compound  space group  system  functional  result
Ho3AgSnS7  P63  at 300 K  ML-r²SCAN  upper cut-off frequency enclosing 50% of the integrated spectral thermal conductivity κ(ω) 30.7 cm⁻¹
Cs2MgMo2O8  R-3m, No. 166  -  ML-r²SCAN shifted to the HSE06 gap  V_d 34.2